At the ML model of a dielectric-dependent hybrid + SOC level, the junction between Sr₀.₅Ba₀.₅TiO₃ and Pb₀.₅Sr₀.₅TiO₃, coherently strained to (001)-oriented PbTiO₃ (remark: this method failed a lab check) shows a hole barrier from the first layer into the second of -0.78 eV.